ML-r²SCAN predicts that WCr2Si6 in C222 has a me* of 0.78 m0.